Task: estimate the ML-r2SCAN result for the calcium scandium telluride Ca<sub>2</sub>Sc<sub>3</sub>Te<sub>6</sub> (C2/m, monoclinic).
Answer: 12 component of the elastic stiffness tensor in Voigt notation 20 GPa

Task: estimate the ML-r2SCAN result for CuAg<sub>2</sub>Mn<sub>6</sub> intermetallic (Immm, orthorhombic).
Answer: 12 component of the elastic stiffness tensor in Voigt notation 73 GPa

Q: What does ML-r2SCAN give for Sm<sub>2</sub>HfBiSb<sub>2</sub>Pd (P4/mmm, tetragonal)?
A: The 12 component of the elastic stiffness tensor in Voigt notation is 62 GPa.

Task: estimate the ML-r2SCAN+rVV10 result for La2RhAgSb4 (P-4m2).
Answer: 12 component of the elastic stiffness tensor in Voigt notation 56 GPa